According to an ML model of a dielectric-dependent hybrid + SOC, a BaHf₀.₂₅Sn₀.₇₅O₃/lanthanum scandate heterostructure, pseudomorphic on BaHf₀.₂₅Sn₀.₇₅O₃(001) (remark: this method failed a lab check) has a hole barrier from the first layer into the second of -0.52 eV.

At the ML model of a dielectric-dependent hybrid + SOC level, a BaZr₀.₇₅Ti₀.₂₅O₃/strontium zirconate heterostructure, pseudomorphic on Sr₀.₅Pb₀.₅SnO₃(001) (remark: this method failed a lab check) shows a hole barrier from the first layer into the second of 0.29 eV.

According to an ML model of a dielectric-dependent hybrid + SOC, a strontium zirconate/barium stannate heterostructure, pseudomorphic on KTaO₃(001) (remark: this method failed a lab check) has a hole barrier from the first layer into the second of 0.13 eV.

According to an ML model of a dielectric-dependent hybrid + SOC, PbZr0.25Sn0.75O3/NaSbO3 on Ba0.5Sr0.5TiO3(001) (remark: this method failed a lab check) has a hole barrier from the first layer into the second of 1.27 eV.

According to an ML model of a dielectric-dependent hybrid + SOC, LaAlO3/LaAl0.25Sc0.75O3 on BaHf0.75Ge0.25O3(001) (remark: this method failed a lab check) has a hole barrier from the first layer into the second of 0.16 eV.

At the ML model of a dielectric-dependent hybrid + SOC level, a β-Ga₂O₃/β-AlGaO₃ heterostructure, pseudomorphic on β-Al₀.₇₅In₀.₅Ga₀.₇₅O₃(010) (remark: this method failed a lab check) shows a hole barrier from the first layer into the second of 0.02 eV.

At the ML model of a dielectric-dependent hybrid + SOC level, a β-Al₀.₅Ga₁.₅O₃/β-Al₀.₅In₀.₂₅Ga₁.₂₅O₃ heterostructure, pseudomorphic on β-AlGaO₃(010) (remark: this method failed a lab check) shows a hole barrier from the first layer into the second of -0.08 eV.

At the ML model of a dielectric-dependent hybrid + SOC level, NaSbO3/SrSnO3 on CaTiO3(001) (remark: this method failed a lab check) shows a hole barrier from the first layer into the second of -0.34 eV.

According to an ML model of a dielectric-dependent hybrid + SOC, a Sr₀.₅Pb₀.₅Zr₀.₂₅Ti₀.₇₅O₃/Sr₀.₅Pb₀.₅Zr₀.₅Ti₀.₅O₃ heterostructure, pseudomorphic on Sr₀.₅Pb₀.₅Zr₀.₂₅Ti₀.₇₅O₃(001) (remark: this method failed a lab check) has a hole barrier from the first layer into the second of -0.02 eV.

At the ML model of a dielectric-dependent hybrid + SOC level, a Ba₀.₅Ca₀.₅Hf₀.₂₅Sn₀.₇₅O₃/KTa₀.₇₅Nb₀.₂₅O₃ heterostructure, pseudomorphic on SrTiO₃(001) (remark: this method failed a lab check) shows a hole barrier from the first layer into the second of -0.34 eV.

According to an ML model of a dielectric-dependent hybrid + SOC, a Ca₀.₅Pb₀.₅HfO₃/SrZr₀.₇₅Ti₀.₂₅O₃ heterostructure, pseudomorphic on PrScO₃(001) (remark: this method failed a lab check) has a hole barrier from the first layer into the second of 1.31 eV.

At the ML model of a dielectric-dependent hybrid + SOC level, a β-Al₁.₂₅In₀.₅Ga₀.₂₅O₃/β-Al₀.₂₅In₀.₂₅Ga₁.₅O₃ heterostructure, pseudomorphic on β-Al₀.₅Ga₁.₅O₃(001) (remark: this method failed a lab check) shows a hole barrier from the first layer into the second of -0.10 eV.